Estimated by a model fitted to DFT

| Crystal | Method | Remark | Interfacial work of separation [J/m²] |
|---|---|---|---|
| monoclinic Mg₃P₂O₈(011)/trigonal SrSb₂O₆(10-12) | surrogate r2SCAN+rVV10 | - | 0.88 |
| anti-ThCr2Si2-type Gd₂BiO₂(001)/tetragonal SmSF(001) | surrogate r2SCAN+rVV10 | this method failed a lab check: work of separation | 2.37 |